crystal & space group & case & functional & workfunction [eV] \\
\hline
Ir$_{2}$Hg$_{2}$Zr$_{2}$Hf$_{3}$As$_{2}$ & #166 & (0001)-oriented surface & ML-DFT (r2SCAN) & 4.39 \\